Output of a DFT surrogate for real and hypothetical materials (not calculations)

Calculations on P42/mnm TaO2(100) on Immm Na2PtO2(011) with ML-r2SCAN+rVV10 (remark: this method failed a lab check) yield an ideal work of separation of 0.63 J/m².
Calculations on Ag3AsS4(110) on top of Rb3AuO(100) with ML-r2SCAN+rVV10 (remark: this method failed a lab check) yield an ideal work of separation of 0.88 J/m².
Calculations on Pnma YF3(010) on I41/amd TiO2(112) with ML-r2SCAN+rVV10 (remark: this method failed a lab check) yield an ideal work of separation of 0.89 J/m².
With ML-r2SCAN+rVV10, we obtain for I41md TaP(101) on Pnma NiSi(001) (remark: this method failed a lab check) an ideal work of separation of 2.99 J/m².
Calculations on Bi2Te3(0001) on top of HfO2(010) [Pbca] with ML-r2SCAN+rVV10 (remark: this method failed a lab check) yield an ideal work of separation of 0.38 J/m².
Calculations on Ca2Si(011) on top of Si(110) with ML-r2SCAN+rVV10 (remark: this method failed a lab check) yield an ideal work of separation of 1.98 J/m².
With ML-r2SCAN+rVV10, we obtain for Cs2O(10-14) on top of Er2O2Se(01-11) (remark: this method failed a lab check) an ideal work of separation of 0.72 J/m².
Calculations on SrP(10-10) on top of Al2TiO5(010) with ML-r2SCAN+rVV10 (remark: this method failed a lab check) yield an ideal work of separation of 1.23 J/m².
Calculations on Sr3BiN(100) on top of hexagonal MoTe2(0001) with ML-r2SCAN+rVV10 (remark: this method failed a lab check) yield an ideal work of separation of 0.60 J/m².
With ML-r2SCAN+rVV10, we obtain for Mo(110) on top of Pr(0001) (remark: this method failed a lab check) an ideal work of separation of 3.15 J/m².
With ML-r2SCAN+rVV10, we obtain for Cu(100) on top of CuGaS2(110), fit 2 (remark: this method failed a lab check) an ideal work of separation of 1.47 J/m².
Calculations on SrSn(010) on top of PtS(101) with ML-r2SCAN+rVV10 (remark: this method failed a lab check) yield an ideal work of separation of 1.53 J/m².
With ML-r2SCAN+rVV10, we obtain for Fddd RuGa2(111) on P-3m1 ZrS2(0001) (remark: this method failed a lab check) an ideal work of separation of 0.87 J/m².
Calculations on SrGa4(103) on top of Ti3Al(20-21) with ML-r2SCAN+rVV10 (remark: this method failed a lab check) yield an ideal work of separation of 2.67 J/m².
With ML-r2SCAN+rVV10, we obtain for I4/mcm Ta2Ni(211) on Fm-3m LaN(100) (remark: this method failed a lab check) an ideal work of separation of 2.72 J/m².
With ML-r2SCAN+rVV10, we obtain for Li2Se(111) on top of Ar(111) (remark: this method failed a lab check) an ideal work of separation of 0.12 J/m².